Estimates for ideal, clean interfaces

film of CuAu3(111) on LaGa2(0001); ML-r²SCAN+rVV10; work of separation: 2.7 J/m²
TiAl(101) coating on Ta-ended Ta2N(10−11) (ε-Fe2N structure); ML-r²SCAN+rVV10 (remark: this method has passed no lab check, and failed one on pairs that react); work of separation: 4.2 J/m²
film of Ti(0001) on Ru2Si(001); ML-r²SCAN+rVV10; work of separation: 5.5 J/m²
AgMg(110) coating on VB(101) (CrB structure); ML-r²SCAN+rVV10 (remark: this method has passed no lab check, and failed one on pairs that react); work of separation: 2.5 J/m²
Pm-3m HfRu(110) on I4/mcm Mo5Si3(110); ML-r²SCAN+rVV10; work of separation: 4.1 J/m²
film of CoGa(110) on TmMg(110); ML-r²SCAN+rVV10; work of separation: 3 J/m²
V(110) coating on CaTiO3(100) (orthorhombic perovskite structure); ML-r²SCAN+rVV10 (remark: this method failed a lab check: a work of adhesion's change between two substrates); work of separation: 2.5 J/m²
film of TiAl(001) on MoO3(100); ML-r²SCAN+rVV10 (remark: this method failed a lab check: work of separation); work of separation: 4.7 J/m²
film of Cr2AlC(0001) on TaTe2(20-1); ML-r²SCAN+rVV10; work of separation: 1.9 J/m²
P21/c MoO2(100) on I41/amd ScPO4(110); ML-r²SCAN+rVV10 (remark: this method failed a lab check: work of separation); work of separation: 1.3 J/m²
P63/mmc TiSe(10-10) on P41212 SiO2(100); ML-r²SCAN+rVV10 (remark: this method failed a lab check: work of separation); work of separation: 2.1 J/m²
P-3m1 Zr5Te6(10-10) on P-31m InSiTe3(0001); ML-r²SCAN+rVV10 (remark: this method failed a lab check: work of separation); work of separation: 0.4 J/m²
film of WSi2(001) on PbCl2(001); ML-r²SCAN+rVV10 (remark: this method failed a lab check: work of separation); work of separation: 0.7 J/m²
film of Al(100) on tetragonal MoO2(001); ML-r²SCAN+rVV10; work of separation: 1.9 J/m²
film of PtSn2(111) on PdCoO2(0001); ML-r²SCAN+rVV10; work of separation: 3.2 J/m²
film of RhTe(10-10) on LaOCl(001); ML-r²SCAN+rVV10 (remark: this method failed a lab check: work of separation); work of separation: 0.2 J/m²
film of Mo3B2(110) on ZnSb(010); ML-r²SCAN+rVV10 (remark: this method failed a lab check: work of separation); work of separation: 2.7 J/m²
film of V3Sb(110) on LiAlGe(110); ML-r²SCAN+rVV10 (remark: this method failed a lab check: work of separation); work of separation: 3.1 J/m²
film of TiSe2(0001) on LaBi(100); ML-r²SCAN+rVV10; work of separation: 0.8 J/m²
film of HgI2(001) on Na2HgO2(110); ML-r²SCAN+rVV10; work of separation: 0.2 J/m²
P42/mnm IrO2(100) on P-3m1 Tm2O2S(0001); ML-r²SCAN+rVV10 (remark: this method failed a lab check: work of separation); work of separation: 2.2 J/m²
I4/mmm In(101) on Fddd TiGe2(010); ML-r²SCAN+rVV10; work of separation: 1.4 J/m²
TiAl(101) coating on Y2SiO5(−111) (X2 oxyorthosilicate structure); ML-r²SCAN+rVV10 (remark: this method failed a lab check: a work of adhesion's change between two substrates); work of separation: 1.5 J/m²
film of BaSnO3(100) on Sr3As4(110); ML-r²SCAN+rVV10; work of separation: 1.6 J/m²